Surrogate-model predictions for real and hypothetical materials

When Br2 Mo1 O2 (Cc) is calculated with ML-r²SCAN+D4, the mean lattice thermal conductivity with one isotope of each element at 300 K by the Boltzmann equation in r2SCAN is 2.3 W/(m K).
When ZnSe/ZnSe0.8125Te0.1875 on In0.75Al0.25P(001) is calculated with ML-HSE06 + SOC (remark: this method failed a lab check), the hole barrier from the first layer into the second is -0.2 eV.
When a B1 Li1 O2(0001) slab (R-3c) (from the bulk band edges) is calculated with ML-HSE06 hybrid DFT, the ionization energy is 7.0 eV.
We ran ML-HSE06 hybrid DFT on CaLaAgTe3 (Cmcm) and found that its estimated band gap is 1.5 eV.